Al₂Bi₄O₉ (space group P2₁/c) was studied in ML-HSE06 hybrid DFT, where its ε_inf equals 4.47.

Within ML-r²SCAN+rVV10, MoO₂(010) covered by Bi(0001) (remark: this method failed a lab check) is found to have a work of separation W_sep of 0.37 J/m2.

the TiSe₂/monolayer phosphorene contact was studied in ML-r²SCAN+rVV10, where its unrelaxed W_sep equals 0.29 J/m2.

Within ML-r²SCAN+rVV10, amorphous Si82La14Ti4 oxide (remark: a learned potential made the glass) is found to have a Young's modulus of 63 GPa.

Within ML-r²SCAN, quasi-harmonic to first order, Li₂NaNbTe₄ (space group P1̄) is found to have a mean linear thermal expansion coefficient at 300 K from r2SCAN of 29.9 ppm/°C.

AgKO (space group I4/mmm) was studied in ML-r2SCAN meta-GGA, where its ε_inf equals 3.56.

melt-quenched amorphous lanthanum lutetium oxide (Lu/(La+Lu) = 0.08) was studied in ML-r²SCAN+rVV10 (remark: a learned potential made the glass), where its formation energy equals -3.66 eV per atom.

Within ML-r²SCAN+rVV10, polar orthorhombic hafnia-type HfO₂(210) covered by Ce(111) (remark: this method failed a lab check) is found to have a work of separation W_sep of 1.86 J/m2.

Ag₂Ho₁₂InPt₇ (space group P2/m) was studied in ML-r2SCAN meta-GGA, where its plasma energy equals 2.78 eV.

Within ML-r2SCAN meta-GGA, the (100) surface of BaMg4Ag (space group Pmma) is found to have a surface energy σ of 0.68 J/m2.

Within ML-r2SCAN meta-GGA, CaNi₄Ta₂ (space group Immm) is found to have a plasma energy of 3.38 eV.

Within an ML model of the study of adsorption in HSE06+D4 (starting from r²SCAN+rVV10's structures), the (101) surface of Mg9Ti17MnNi3O15 (space group P4/mmm) is found to have a hydrogen adsorption energy E_ads at the HSE06-D4 level of -1.05 eV.